Estimates for ideal, clean interfaces

orthorhombic LiC(011) covered by orthorhombic ZnSiN2(010); ML-predicted r²SCAN+rVV10; work of interfacial separation: 1.76 J/m^2
cubic Pd16S7(110) covered by cubic RuAl(110); ML-predicted r²SCAN+rVV10; work of interfacial separation: 3.29 J/m^2
rhombohedral RbTbSe2(10-14) covered by pyrite-type PdSb2(110); ML-predicted r²SCAN+rVV10 (remark: this method failed a lab check: work of separation); work of interfacial separation: 0.62 J/m^2
P-3m1 Sm2O2S(01-11) on P4/nmm SnO(001); ML-predicted r²SCAN+rVV10; work of interfacial separation: 0.36 J/m^2
cubic Ge(110) covered by rhombohedral CuAlO2(01-12); ML-predicted r²SCAN+rVV10; work of interfacial separation: 0.69 J/m^2
ferroelectric orthorhombic HfO2(100) covered by c-BN(100); ML-predicted r²SCAN+rVV10; work of interfacial separation: 4.95 J/m^2
FeB-type ZrGe(110) covered by hexagonal Tc(10-10); ML-predicted r²SCAN+rVV10; work of interfacial separation: 3.67 J/m^2
tetragonal MgF2(110) covered by rock-salt KF(100); ML-predicted r²SCAN+rVV10; work of interfacial separation: 0.56 J/m^2
Cu3Au(111) on LaB6(111) (calcium hexaboride structure); ML-predicted r²SCAN+rVV10 (remark: this method has passed no lab check, and failed one on pairs that react); work of separation (WoS): 1.72 J/m^2
rhombohedral As(0001) covered by fcc Ag(111); ML-predicted r²SCAN+rVV10; work of interfacial separation: 0.95 J/m^2
pyrochlore Bi2Ir2O7(100) covered by tetragonal Nb5Te4(110); ML-predicted r²SCAN+rVV10; work of interfacial separation: 1.26 J/m^2
cubic LaSn3(110) covered by hexagonal VP(10-10); ML-predicted r²SCAN+rVV10; work of interfacial separation: 1.47 J/m^2
defect chalcopyrite ZnAl2Se4(100) covered by anti-PbCl2-type Cs2S(100); ML-predicted r²SCAN+rVV10; work of interfacial separation: 0.29 J/m^2
cubic Co2MnSi(211) covered by CsCl-type NdCd(100); ML-predicted r²SCAN+rVV10; work of interfacial separation: 3.46 J/m^2
trigonal CaMg2N2(0001) covered by cubic CdTe(111)B; ML-predicted r²SCAN+rVV10; work of interfacial separation: 0.8 J/m^2
interface between RuAl(110) and BeAl2O4(101); ML-predicted r²SCAN+rVV10 (remark: this method failed a lab check: a work of adhesion's change between two substrates); work of separation (WoS): 1.55 J/m^2